Properties predicted by machine learning for materials that may not exist.

At the ML-r2SCAN with HSE06's shift level, amorphous aluminum silicon oxide (Si/(Al+Si) = 0.05) (remark: a learned potential made the glass; this method failed a lab check) shows an estimated Tauc-plot optical bandgap of 5.60 eV.

At the ML-r2SCAN+rVV10 level, monoclinic Ag2Al2Se3S in C2 shows an electron band mass of 0.203 m₀.

According to ML-DFT (r2SCAN), amorphous Co59P33Mn8 (remark: a learned potential made the glass) has a mass per unit volume of 7.29 g/cm^3.

At the ML-DFT (r2SCAN) level, orthorhombic YNi4 in Immm shows a modulus of rigidity of 67 GPa.

At the ML-r2SCAN+rVV10 level, Eu/Li site exchange in tetragonal LiEu2Al in P4/mmm (charge: 0) shows an energy cost of swapping two nearby atoms of 0.90 eV.

According to ML-DFT (r2SCAN), rhombohedral Cs4Ta3Ga3O11 in R3m has a ΔHf of -2.28 eV per atom.

According to ML-DFT (r2SCAN), monoclinic Ho3MgCo4Ag3Ir in Cm has a bulk modulus B0 of 102 GPa.

At the ML-DFT (r2SCAN) level, orthorhombic Sc3RhP3 in Pnma shows a modulus of rigidity of 66 GPa.

At the ML-r2SCAN+rVV10 level, amorphous yttrium hafnium silicon lanthanum oxide (Hf/(Y+Hf+Si+La) = 0.2, Si/(Y+Hf+Si+La) = 0.17, La/(Y+Hf+Si+La) = 0.09) (remark: a learned potential made the glass) shows a mass per unit volume of 5.78 g/cm^3.

According to ML-r2SCAN+rVV10, La6Th2Mn3H2S5 in F-43m has a ΔHf of -1.34 eV per atom.

At the ML model of a learned potential level, amorphous Si68Mg32 oxynitride with 24% N shows a density (d) of 2.65 g/cm^3.

According to ML-HSE06+SOC, the AlP/AlSb heterojunction on InP(001) (remark: this method failed a lab check) has a valence band discontinuity ΔEv (positive if higher in AlP) of -1.06 eV.

At the ML-r2SCAN+rVV10 level, the cubic BaMg (2 1 1) surface in Pm-3m shows a surface energy per unit area of 0.55 J m⁻².

According to ML-r2SCAN+rVV10 with HSE06 band edges, Pt(111) on La-ended La2SiO5(010) (X1 oxyorthosilicate structure) has an n-type SBH of 3.38 eV.

According to ML-r2SCAN+rVV10, single-layer MoS2 supported on Tl(10-10) has a rigid work of separation of 0.45 J m⁻².

At the ML-DFT (r2SCAN) level, the orthorhombic TiW3Si2 (1 1 3) surface in Fmm2 shows a work function φ of 4.42 eV.